## Sr(ClO3)2 (strontium chlorate) (space group Fdd2)
ML-DFT-r2SCAN results
below-bandgap Fresnel reflectance: 0.0519

## RbFr2YCl6 (space group P21/c)
ML-r2SCAN+rVV10 results
predicted SOC-corrected minimum direct gap: 5.62 eV

## Bi7Ga3 (space group R3m)
ML-r2SCAN+rVV10 results
remark: probably metallic, and in good metals electrons carry most of the heat
κ_min: 0.271 W/m·K

## CrVF6 (space group R-3)
ML-r2SCAN+U shifted to the HSE06 gap results
589 nm refractive index: 1.62